ML-r²SCAN predicts that Ni6GeSb in No. 123 has an Im ε_inter at ħω = 3 eV of 8.7.

ML-r2SCAN+U+rVV10 gives MnRb2GeCl6 in No. 225 a splitting between the top valence band and the next same-spin band of 0.465 eV.

ML-r2SCAN+rVV10 gives the Cu(111) [Fm-3m]/Co2MnAl(111) [Fm-3m] interface a closest atomic contact across the interface of 2.34 Å.

ML-r2SCAN+U+rVV10 gives C6H20ScCrO16 in No. 2 an average acoustic velocity of 2.86 km/s.

ML-r²SCAN gives Pd2Cu2Fe2ScHf in No. 38 a colour parameter L* of 77.8.

ML-r²SCAN predicts that Gd2Te4O11 in No. 7 (evaluated at temperature T = 300 K) has a median MFP of heat-carrying phonons of 20.5 nm.

ML-r²SCAN gives Ho2Al6Si3Ni12Pb9 in P21/m a C44 of 37.0 GPa.

ML-r2SCAN with HSE06 band edges predicts that the N_O defect in Ti3GeO8 in No. 21 (growth conditions giving the lowest defect formation energy) (remark: further charges may be stable) has a formation energy at the VBM for charge state +2 of 0.03 eV.

ML-r2SCAN+rVV10 gives AgSe in No. 63 a dip reflectance of 15.5 %.

ML-r²SCAN gives Ag7TaSc2Mg8 in No. 189 a dip position in the reflection spectrum of 500 nm.

ML-r2SCAN with HSE06 band edges gives the Y_Mg defect in SnNb2Mg2Y4O15 in No. 19 (growth conditions giving the lowest defect formation energy) (remark: further charges may be stable) a formation energy at the VBM for charge state +2 of -3.69 eV.

ML-r²SCAN gives ScLu2YO8 in No. 15 (evaluated at temperature T = 300 K) a lattice thermal conductivity κ_L of 9.2 W/(m·K).